Estimated by a model fitted to DFT

Compound, Method, Remark, Work of separation [J/m²]
Fm-3m Ni(110)/Pm-3m SmRh(110), ML-estimated r²SCAN+rVV10, -, 3.6
Sr-terminated SrHfO3(010) (orthorhombic perovskite structure) covered by K(110), ML-estimated r²SCAN+rVV10, this method failed a lab check: a work of adhesion's change between two substrates, 0.4
P63/mmc Hf3Al3C5(0001)/Pm-3m SrHg(100), ML-estimated r²SCAN+rVV10, -, 2.1
P-6m2 WC(10-11) on Fm-3m Ni(111), ML-estimated r²SCAN+rVV10, -, 4.6
Pm-3m CoAl(110)/Fd-3m Ge(111), ML-estimated r²SCAN+rVV10, this method failed a lab check: work of separation, 2.4
Pm-3m LaPd3(110) on C2/c Al2Ge2O7(110), ML-estimated r²SCAN+rVV10, this method failed a lab check: work of separation, 2.6
Fm-3m MgSe(100)/F-43m AlP(100), ML-estimated r²SCAN+rVV10, -, 1.2
Pm-3m TiTc(100)/Pm-3m LaPb3(100), ML-estimated r²SCAN+rVV10, -, 2.7